ML-r²SCAN predicts that rhombohedral KLi6SbO6 in No. 166 has a hole eff. mass of 2.17 mₑ. ML-r²SCAN gives Tm2Zn3Ge2W3O19 in Cmc21 an isotopically pure average lattice thermal conductivity at room temperature (r2SCAN, BTE) of 2.72 W/(m K).